ML estimates (not calculations).

Formula, Functional, Remark, Young's modulus of elasticity [GPa]
amorphous In73Sn18Ta9 oxide, ML-r2SCAN+rVV10, a learned potential made the glass, 110
"melt-quenched amorphous germanium-silicon-selenium-sulfur (25 at.% Ge, 34 at.% Si, 33 at.% Se and 8 at.% S)", ML-r2SCAN+rVV10, a learned potential made the glass, 43.4
amorphous C67B33 at 2.777 g/cm³, ML-r2SCAN+rVV10, a learned potential made the glass, 470
melt-quenched amorphous phosphorus-tellurium (7 at.% P and 93 at.% Te), ML-r2SCAN+rVV10, a learned potential made the glass, 19.2
amorphous Si80Al20 oxynitride with 10% N, ML-r2SCAN+rVV10, a learned potential made the glass, 90
amorphous Ga92Ni8 oxide, ML-r2SCAN+rVV10, a learned potential made the glass, 117
amorphous Sb51Al49 oxide, ML-r2SCAN+rVV10, a learned potential made the glass, 120
amorphous Fe37Al35Si28 oxide, ML-r2SCAN+rVV10, a learned potential made the glass, 95
melt-quenched amorphous Ta16Si14.7O69.3, ML-r2SCAN+rVV10, a learned potential made the glass, 74
melt-quenched amorphous (Zr0.8Si0.2)O2, ML-r2SCAN+rVV10, a learned potential made the glass, 123
"amorphous iridium-magnesium-yttrium (50 at.% Ir, 44 at.% Mg and 6 at.% Y)", ML-r2SCAN, a learned potential made the glass; the modulus is about 15% above a fully relaxed glass's, 101
"melt-quenched amorphous germanium-arsenic-tellurium-sulfur (49 at.% Ge, 24 at.% As, 6 at.% Te and 21 at.% S)", ML-r2SCAN+rVV10, a learned potential made the glass, 44.8
melt-quenched amorphous Zn27.4Mg12.1Hf7O53.5, ML-r2SCAN+rVV10, a learned potential made the glass, 106
melt-quenched amorphous Nb24.56Si3.8Ti0.88O70.76, ML-r2SCAN+rVV10, a learned potential made the glass, 63
"melt-quenched amorphous silicon-tellurium-selenium (25 at.% Si, 65 at.% Te and 10 at.% Se)", ML-r2SCAN+rVV10, a learned potential made the glass, 15.4
"melt-quenched amorphous iron-phosphorus-tellurium (82 at.% Fe, 6 at.% P and 12 at.% Te)", ML-r2SCAN, a learned potential made the glass; the modulus is about 15% above a fully relaxed glass's, 105
"melt-quenched amorphous Si0.557C0.114N0.329:H (21 at.% H, 2.468 g/cc)", ML-r2SCAN+rVV10, a learned potential made the glass, 153
melt-quenched amorphous Si26.5Y8B5.6O32.9N27, ML-r2SCAN+rVV10, a learned potential made the glass, 123
melt-quenched amorphous Si24.8B13.8Ge2O29.7N29.7, ML-r2SCAN+rVV10, a learned potential made the glass, 124
melt-quenched amorphous Si14.4Nb9.8Al6.2Zr2.3O67.3, ML-r2SCAN+rVV10, a learned potential made the glass, 68
melt-quenched amorphous Sn19.1Zn9.9Ga9.2O61.8, ML-r2SCAN+rVV10, a learned potential made the glass, 121
amorphous Ta19Se38S25Te18, ML-r2SCAN+rVV10, a learned potential made the glass, 24.5
amorphous Se54As31Al15 oxide, ML-r2SCAN+rVV10, a learned potential made the glass, 44.2
"melt-quenched amorphous germanium-antimony-tellurium (9 at.% Ge, 34 at.% Sb and 57 at.% Te)", ML-r2SCAN+rVV10, a learned potential made the glass, 21.1